Surrogate-model predictions

[estimated r²SCAN+rVV10] hexagonal Re(10-10)/orthorhombic Fe3Al2Si4(021) interface: work of separation per unit area = 4.74 J/m^2
[estimated r²SCAN+rVV10] orthorhombic PdGe(101)/cubic YN(100) interface (remark: this method failed a lab check: work of separation): work of separation per unit area = 1.48 J/m^2
[estimated r²SCAN+rVV10] cubic V3Ge(110)/orthorhombic Nb2B3(010) interface: work of separation per unit area = 5.56 J/m^2
[estimated r²SCAN+rVV10] A15 Nb3Au(111)/cubic Cs2SnCl6(111) interface (remark: this method failed a lab check: work of separation): work of separation per unit area = 1.76 J/m^2
[estimated r²SCAN+rVV10] tetragonal TlInTe2(110)/tetragonal BaZrN2(001) interface: work of separation per unit area = 0.68 J/m^2
[estimated r²SCAN+rVV10] PbFCl-type BaHBr(001)/cubic ZrO2(111) interface: work of separation per unit area = 0.31 J/m^2
[estimated r²SCAN+rVV10] interface between Pd(001) and PbO(001) (remark: this method failed a lab check: a work of adhesion's change between two substrates): interface separation energy = 1.36 J/m^2
[estimated r²SCAN+rVV10] R-3m Ba3Nb2O8(0001) on Fddd Ag2SeO4(001): work of separation per unit area = 0.52 J/m^2